Output of a DFT surrogate for real and hypothetical materials (not calculations).

* K5LiGe2O7 (P21/c): ML-DFT (r2SCAN) modulus of rigidity (G) 20.9 GPa
* SrBi2Ta2O9 (100) [Cmc21] with a Co2FeGa (100) [Fm-3m] overlayer: ML-r²SCAN+rVV10 (remark: this method failed a lab check) W_sep 2.48 J m-2
* a-W0.9Si0.05Mg0.05O1.425N0.95: ML-DFT (r2SCAN) (remark: a learned potential made the glass) εs 16.0
* BaLa4Au (C2/c): ML-DFT (r2SCAN) formation energy -0.24 eV/atom